Wherever a method is named below, the value is a machine-learned estimate of what it would give, not a calculation or measurement. Some random noise has been added.

Next is rutile-structured MgF₂(101) coated with Tl(0001), with 7.9e14 atoms/cm² of H at the boundary (remark: this method failed a lab check: a work of adhesion's change between two substrates), where ML-predicted r2SCAN+rVV10 puts the work of adhesion (energy per area to part the interface into relaxed surfaces, leaving the impurity where the energy is lower) at about 0.5 J/m².
For the AgMg(110)/aluminium diboride-structured ScB₂(101̄1) interface after the addition of a sheet density of 9.6e14 B atoms per cm² (remark: not checked against measurements), we find the ML-predicted r2SCAN work of separation (relaxed, with the impurity staying on whichever surface gives the lower energy) to be 1.8 J/m².
For Pb(111) on rutile-structured MgF₂(110) with Mn at an areal density of 3.8 nm^-2 trapped beneath the film (remark: this method failed a lab check: a work of adhesion's change between two substrates), the ML-predicted r2SCAN+rVV10 relaxed work of adhesion is about 0.5 J/m².
The ML-predicted r2SCAN value of the relaxed work of separation (impurity left on the energetically preferred surface) for Au(001) on Ru-terminated caesium chloride-structured RuSi(111) with an amount of S equivalent to 0.41 ML where the two meet (remark: not checked against measurements) is 0.4 J/m².
As for the Pt(111)/rhombohedral oxyfluoride-structured YOF(0001) interface after the addition of Si impurities at 1.3e15 cm⁻² (remark: not checked against measurements), the work of separation (relaxed separated slabs minus the joined interface, per unit area, with the impurity on its preferred side) with ML-predicted r2SCAN comes out at 0.17 J/m².
